Machine-learning estimates, not calculations

ML-HSE06 run on 4H-SiC [P63mc], Ca on Si's site next to Sc on Si's site finished: binding energy of the complex (positive means attraction) for (Ca_Si–Sc_Si)⁰ from Ca_Si⁰ + Sc_Si⁰ = 0.38 eV
ML-estimated HSE06 run on cubic Y₂O₃, aluminum–strontium defect pair (Al_Y–Sr_Y) finished: binding energy of the complex (positive means attraction) for neutral defects = 0.94 eV
ML-predicted HSE06 run on 2H-MoS₂, barium–silicon defect pair (Ba_Mo–Si_Mo) finished: binding energy of the complex (positive means attraction) for (Ba_Mo–Si_Mo)²⁻ from Ba_Mo⁻ + Si_Mo⁻ = 1.22 eV
ML-HSE06 run on diamond cubic Si [Fd3̄m], tin–manganese defect pair (Sn_Si–Mnᵢ) finished: binding energy of the complex (positive means attraction) for (Sn_Si–Mnᵢ)⁰ from Sn_Si⁰ + Mnᵢ⁰ = 0.1 eV